Machine-learning estimates, not calculations

| formula | symmetry | system | method | remark | result |
|---|---|---|---|---|---|
| zinc-blende SiGe | F-43m | B on Si's site next to O on Ge's site, an ordered alloy | estimated HSE06 | shallow levels aren't counted | ε(0/-1) above the valence band maximum 0.84 eV |
| orthorhombic Si2N2O | - | N vacancy beside a Cl atom occupying a N site | surrogate HSE06 | shallow levels aren't counted | charge transition level (-1/-2) below the conduction band minimum 0.53 eV |
| hexagonal GeO2 | - | W_Ge-H_i complex | ML-HSE06 | - | energy released by the reaction W_Ge(+2) + H_i(+1) → W_Ge–H_i(+3) -1.11 eV |
| ZnTe | - | +1 state of the interstitial In atom, zinc-blende | ML-r2SCAN | - | migration barrier 1.02 eV |
| diamond-cubic Ge | - | nearest-neighbor pair of interstitial Ni and Bi replacing a Ge atom | estimated HSE06 | - | energy lowering upon pairing, Bi_Ge(+1) + Ni_i(0) → Bi_Ge–Ni_i(+1) -0.1 eV |
| zinc-blende InP | F-43m | O on P's site next to interstitial Cu | ML-HSE06 | - | binding energy of the +1 complex 0.26 eV |
| bixbyite Y2O3 | - | nearest-neighbor pair of a K interstitial and Na substituting for Y | surrogate HSE06 | - | binding energy (positive if they attract) (Na_Y(0) + K_i(+1) → Na_Y–K_i(+1)) 0.55 eV |
| zincite (ZnO) | - | Ge on Zn's site next to interstitial Zn | estimated HSE06 | - | binding energy (positive if they attract) (between neutral defects) 1.02 eV |